ML estimates for known or invented materials (not calculations):

Calculations on Ca4 Cd11 Sn1 Te16 (I-42m) with ML-GW (G0W0@r²SCAN) yield an estimated bandgap energy of 1.62 eV. Calculations on Tl solute in Mo at 700 K with ML-r2SCAN yield an intergranular segregation free energy of -1.34 eV. With ML-HSE06 + SOC, we obtain for the interface of Al0.4375Ga0.5625As with GaP on a (110) GaAs substrate (remark: this method failed a lab check) a hole barrier from Al0.4375Ga0.5625As into GaP of 0.08 eV. Calculations on the (01-15) surface of Ti3 W13 (R-3m) with an ML model of the study of adsorption in HSE06+D4 (starting from r²SCAN's structures) yield a HSE06-D4 Ead of H of -1.20 eV. With ML-r2SCAN, we obtain for Ce1 Na1 S8 Sb4 (Fddd) an estimated bandgap energy of 0.44 eV. With ML-r²SCAN+rVV10, we obtain for a-Al18.5B13.1Sn6.9O61.4 (remark: a learned potential made the glass) a density of 3.65 g/cm^3. With ML-r²SCAN+rVV10, we obtain for Rb5Ce2Ag15Sn3Se20 (P-43m) an effective mass (holes) of 1.07 m_0. Calculations on a-La11.8Al10.7Nb8.1Bi6.3O63.2 with ML-r²SCAN+rVV10 (remark: a learned potential made the glass) yield a per-atom formation energy of -3.05 eV atom⁻¹. Calculations on a film of Mg3La on α-Ga2O3 (11-20) with ML-r²SCAN with HSE06 band edges (remark: this method failed a lab check) yield a ΦBn of 0.05 eV. Calculations on Mo1 Ni5 Pd6 (Immm) with ML-r2SCAN yield a plasma energy of 3.28 eV. With ML-HSE06 + SOC, we obtain for the interface of GaN with Mg0.1875Zn0.8125O on a (0001) Mg0.0625Zn0.9375O substrate (remark: this method failed a lab check) an electron barrier from GaN into Mg0.1875Zn0.8125O of -0.07 eV. With ML-HSE06, we obtain for F at the O position in Mg1 O5 Zr2 (Cmcm) (remark: further charges may be stable) a donor level (+1/0) above Ev of 5.31 eV.